ML-r2SCAN+rVV10 with HSE06 band edges gives Pnma Sb2S3(100) on P4/nmm PrOBr(001) (remark: 4f levels left out) a conduction-band offset (Sb2S3 minus PrOBr) of -1.68 eV.